Surrogate-model predictions

At the ML-estimated r2SCAN+rVV10 level, the La(001)–HfC(001) interface (remark: this method has passed no lab check, and failed one on pairs that react) shows a work of separation of 1.9 J m⁻². At the ML-estimated r2SCAN+rVV10 level, V2GaC(10-10) on top of LaSe(100) shows a work of separation of 1.3 J m⁻². At the ML-estimated r2SCAN+rVV10 level, PdGa(100) on top of Ta4N5(001) shows a work of separation of 1.8 J m⁻². At the ML-estimated r2SCAN+rVV10 level, Cu15Si4(100) on top of cubic TaN(100) shows a work of separation of 2.1 J m⁻². According to ML-estimated r2SCAN+rVV10, monoclinic MoO2(10-1) on top of Cr2O3(0001) (remark: this method failed a lab check: work of separation) has a work of separation of 1 J m⁻². At the ML-estimated r2SCAN+rVV10 level, Pb(100) on top of SrPd2(100) shows a work of separation of 1.7 J m⁻². At the ML-estimated r2SCAN+rVV10 level, OsSb2(110) on top of Al5C3N(0001) shows a work of separation of 0.6 J m⁻². At the ML-estimated r2SCAN+rVV10 level, the CuPd(110)–4H-structured SiC(10−10) interface (remark: this method failed its lab check) shows a work of separation of 3.1 J m⁻². At the ML-estimated r2SCAN+rVV10 level, the Pd(001)–YAlO3(001) interface (remark: this method failed a lab check: a work of adhesion's change between two substrates) shows a work of separation of 1.5 J m⁻². According to ML-estimated r2SCAN+rVV10, Fm-3m NbN(100) on Im-3m Na(100) has a work of separation of 0.6 J m⁻². At the ML-estimated r2SCAN+rVV10 level, LaBi(100) on top of Ti2InN(10-10) shows a work of separation of 1.1 J m⁻². According to ML-estimated r2SCAN+rVV10, Ta2Ni(101) on top of Ti2AlC(0001) has a work of separation of 4.4 J m⁻². At the ML-estimated r2SCAN+rVV10 level, hexagonal NbN(10-10) on top of CaPtO3(110) (remark: this method failed a lab check: work of separation) shows a work of separation of 2.5 J m⁻². According to ML-estimated r2SCAN+rVV10, F-43m ZnTe(110) on Pnma GeS(100) has a work of separation of 0.3 J m⁻². According to ML-estimated r2SCAN+rVV10, AuSn(10-11) on top of CsH(100) (remark: this method failed a lab check: work of separation) has a work of separation of 0.9 J m⁻². At the ML-estimated r2SCAN+rVV10 level, Rh2P(100) on top of cubic ZrO2(110) (remark: this method failed a lab check: work of separation) shows a work of separation of 1.9 J m⁻². At the ML-estimated r2SCAN+rVV10 level, Ba2Nb5O9(001) on top of Fe(100) shows a work of separation of 3.2 J m⁻². At the ML-estimated r2SCAN+rVV10 level, SrTa4O11(10-12) on top of cubic CuI(110) shows a work of separation of 0.7 J m⁻². According to ML-estimated r2SCAN+rVV10, CoB(210) on top of LaH2(110) has a work of separation of 2 J m⁻². According to ML-estimated r2SCAN+rVV10, Ti3AlN(110) on top of Nb2Se(001) has a work of separation of 2.7 J m⁻². According to ML-estimated r2SCAN+rVV10, Pd3Sn(110) on top of WB(001) has a work of separation of 3.6 J m⁻². At the ML-estimated r2SCAN+rVV10 level, Pm-3n V3Si(100) on C2/m TiO(20-1) shows a work of separation of 2.8 J m⁻². According to ML-estimated r2SCAN+rVV10, V2C(010) on top of LaPd3(111) has a work of separation of 3.1 J m⁻². According to ML-estimated r2SCAN+rVV10, Fm-3m ZrC(100) on P21/c Pd7Se2(10-1) has a work of separation of 2.7 J m⁻².